K2Pt(NO2)3Cl3 [P2_1/m] | ML-r²SCAN shifted to the HSE06 gap | photon energy hν at the 10 per micron onset of direct absorption 3.90 eV